Estimated by a model fitted to DFT

Compound & Functional & W_sep [J m-2] \\
\hline
Zn₂PN₃(100) (Cmc2₁)/tungsten disulfide (0001) (P6₃/mmc) interface & estimated r2SCAN+rVV10 & 0.44 \\